Surrogate-model predictions

## rhombohedral CuAlO₂(01-12) with a Sm₂O₂Se(01-11) overlayer
surrogate r²SCAN+rVV10 results
interface separation energy: 0.82 J/m2

## SrRuO₃(010) with a K(110) overlayer
surrogate r²SCAN+rVV10 results
interface separation energy: 2.04 J/m2

## Ti(10-10) with a Cu(111) overlayer
surrogate r²SCAN+rVV10 results
interface separation energy: 3.8 J/m2

## BaNiO₃(10-10) with a TiO₂(101) [P4₂/mnm] overlayer
surrogate r²SCAN+rVV10 results
interface separation energy: 0.76 J/m2

## I-4 Ti3Ge(110) on Pm-3m HfRu(110)
surrogate r²SCAN+rVV10 results
interface separation energy: 3.47 J/m2

## BiO₂(111) with a Ta₃B₂(100) overlayer
surrogate r²SCAN+rVV10 results
remark: this method failed a lab check: work of separation
interface separation energy: 6.03 J/m2

## Hf₃Ge₂(100) with a Ta₂Se₃(10-1) overlayer
surrogate r²SCAN+rVV10 results
interface separation energy: 1.5 J/m2

## P63/mmc Zr(0001) on I4/mmm Sr3Ti2O7(001)
surrogate r²SCAN+rVV10 results
remark: this method failed a lab check: work of separation
interface separation energy: 1.64 J/m2

## NaF(100) with a ScAlN₂(110) [wurtzite (10-10)] overlayer
surrogate r²SCAN+rVV10 results
interface separation energy: 0.91 J/m2

## NiSb(10-10) with a bcc W(100) overlayer
surrogate r²SCAN+rVV10 results
interface separation energy: 3.32 J/m2

## rhombohedral LaAlO₃(0001) with a Li₂CeP₂(0001) overlayer
surrogate r²SCAN+rVV10 results
interface separation energy: 0.86 J/m2

## Pd₂Si(11-21) with an Ir₄Si₅(001) overlayer
surrogate r²SCAN+rVV10 results
interface separation energy: 2.9 J/m2